Estimates from a network trained on simulations for materials that may not exist:

At the ML-r2SCAN meta-GGA level, the Ca–Bi antisite pair in rhombohedral CaBiO3 [R3] (charge: 0) shows a close anti-site pair energy of 0.6 eV.
According to ML-r2SCAN meta-GGA, ZrCoIrSc [F-43m] has a heat of formation of -0.8 eV/atom.
According to ML-r²SCAN+rVV10, Cr2O3 (01-12) covered by t-HfO2 (100), coincidence cell 2 (remark: this method failed a lab check) has a work per unit area to separate the interface into two free surfaces of 2.1 J m-2.
According to ML-r2SCAN meta-GGA, MoRh16Pt7 [Cm] has a shear modulus G of 144 GPa.